Machine-learning estimates, not calculations

We ran estimated HSE on a Cu–Be defect pair (Cuᵢ–Be_Si) in 4H-carborundum (P6₃mc) and found that its binding energy (positive if they attract) (between neutral defects) is 4.07 eV. When V_B-mediated Re_B diffusion in zincblende boron monoarsenide (F-43m) (q=0) is calculated with surrogate r²SCAN, the migration barrier is 3.48 eV. We ran ML-predicted HSE on Taᵢ migration in bixbyite scandium sesquioxide (Ia-3) (q=+2) and found that its migration barrier is 2.49 eV. When Alᵢ migration in monoclinic hafnium(IV) oxide (P2₁/c) (q=-1) is calculated with ML-predicted r²SCAN, the migration barrier is 2.21 eV. When Na on Cd's site next to interstitial Mn in zinc-blende CdTe (F-43m) is calculated with ML-estimated HSE, the binding energy (positive if they attract) (Na_Cd(-1) + Mn_i(+2) → Na_Cd–Mn_i(+1)) is 0.85 eV. We ran estimated HSE on V_Al-mediated Nb_Al diffusion in corundum aluminum(III) oxide (R-3c) (q=-1) and found that its migration barrier is 2.7 eV. We ran ML-HSE on a Be–Hf defect pair (Beᵢ–Hf_Ga) in gallium mononitride (GaN) and found that its binding energy (positive if they attract) (Fermi level at the valence band's top) is -0.89 eV. We ran ML-estimated HSE on Nbᵢ migration in germanium (Ge) (q=+2) and found that its migration barrier is 1.53 eV. When a Li–La defect pair (LiGa–LaGa) in gallium monoarsenide (GaAs) is calculated with ML-estimated HSE, the binding energy (positive if they attract) (Fermi level at mid-gap) is 0.12 eV. When a F–N defect pair (Fᵢ–N_O) in rutile tin(IV) oxide (P4₂/mnm) is calculated with ML-estimated HSE, the binding energy (positive if they attract) (N_O(0) + F_i(+1) → N_O–F_i(+1)) is 1.73 eV. We ran ML-estimated HSE on a Sr–Al defect pair (SrSi–AlSi) in alpha-quartz silicon(IV) oxide and found that its binding energy (positive if they attract) (Al_Si(-1) + Sr_Si(-1) → Al_Si–Sr_Si(-2)) is -0.18 eV. We ran estimated HSE on F on Se's site next to Sr on Zn's site in zinc-blende ZnSe (F-43m) (remark: shallow levels aren't counted) and found that its transition level above valence band (+1/-1) is 2.18 eV. When a S–O defect pair (SO–OIn) in bixbyite diindium trioxide (Ia-3) is calculated with estimated HSE, the binding energy (positive if they attract) (O_In(+1) + S_O(0) → O_In–S_O(+1)) is 2.25 eV. We ran ML-predicted HSE on V_O-mediated S_O diffusion in bixbyite yttrium sesquioxide (Ia-3) (q=+2) and found that its migration barrier is 1.59 eV. We ran estimated r²SCAN on P migration by the interstitial mechanism in BeO (P63mc) (wurtzite, charge +1) and found that its migration barrier is 1.64 eV. We ran ML-predicted HSE on a F–Cl defect pair (FN–ClN) in c-boron nitride and found that its binding energy (positive if they attract) (Cl_N(+2) + F_N(+2) → Cl_N–F_N(+4)) is -2.24 eV. When an interstitial chlorine atom complexed with substitutional manganese on the cerium site in ceria (cerium(IV) oxide) is calculated with ML-HSE, the binding energy (positive if they attract) (Mn_Ce(0) + Cl_i(+1) → Mn_Ce–Cl_i(+1)) is 0.95 eV. When Ru migration by the interstitial mechanism in AlN (P63mc) (wurtzite, charge +4) is calculated with ML-HSE, the migration barrier is 2.6 eV. We ran surrogate HSE on interstitial Cl next to interstitial O in C (Fd-3m) and found that its binding energy (positive if they attract) (Cl_i(0) + O_i(0) → Cl_i–O_i(0)) is 2.21 eV. When a Fe–Be defect pair (Feᵢ–Beᵢ) in magnesium monoxide (MgO) is calculated with ML-estimated HSE, the binding energy (positive if they attract) (Be_i(+2) + Fe_i(+2) → Be_i–Fe_i(+4)) is -1.24 eV. We ran ML-predicted HSE on a C–Te defect pair (Cᵢ–Te_N) in sinoite (disilicon dinitride oxide) and found that its binding energy (positive if they attract) (between neutral defects) is 2.97 eV. When a Ta–Se defect pair (TaGa–SeO) in monoclinic gallium sesquioxide is calculated with ML-predicted HSE (remark: shallow levels aren't counted), the transition level above valence band (+2/+1) is 3.2 eV. When a vacancy–P defect pair (VCu–PCu) in red copper oxide (Cu₂O) (Pn-3m) is calculated with surrogate HSE (remark: shallow levels aren't counted), the transition level above valence band (0/-1) is 1.68 eV. We ran ML-predicted HSE on Al on In's site next to Al on Zn's site in InGaZnO4 (P2/m) (an ordered alloy) and found that its binding energy (positive if they attract) (Fermi level at mid-gap) is -0.01 eV. When As on Zr's site next to B on Si's site in ZrSiO4 (I41/amd) is calculated with estimated HSE (remark: shallow levels aren't counted), the transition level above valence band (0/-2) is 4.02 eV. We ran estimated HSE on a Cu–Ag defect pair (Cuᵢ–Ag_Si) in elemental silicon (Si) and found that its binding energy (positive if they attract) (Fermi level at mid-gap) is 0.77 eV. We ran ML-predicted HSE on a Ta–Cu defect pair (TaHf–CuSi) in hafnium(IV) silicate (HfSiO₄) (I4₁/amd) (remark: shallow levels aren't counted) and found that its transition level above valence band (+2/+1) is 0.08 eV. When a H–In defect pair (Hᵢ–In_Zn) in zincblende zinc monosulfide (F-43m) is calculated with ML-estimated HSE, the binding energy (positive if they attract) (In_Zn(+1) + H_i(+1) → In_Zn–H_i(+2)) is -0.4 eV. We ran ML-predicted HSE on Znᵢ migration in β-trisilicon tetranitride (P6₃/m) (q=+2) and found that its migration barrier is 0.05 eV. We ran ML-predicted HSE on a vacancy–Sr defect pair (VGa–SrGa) in gallium(III) antimonide (GaSb) and found that its binding energy (positive if they attract) (between neutral defects) is 0.71 eV. We ran ML-HSE on a Mg–In defect pair (MgZr–InZr) in baddeleyite (zirconium(IV) oxide) and found that its binding energy (positive if they attract) (Fermi level at mid-gap) is -0.26 eV. When a Be–As defect pair (Beᵢ–As_Ca) in fluorite calcium difluoride is calculated with ML-estimated HSE (remark: shallow levels aren't counted), the transition level above valence band (+1/-1) is 6.34 eV.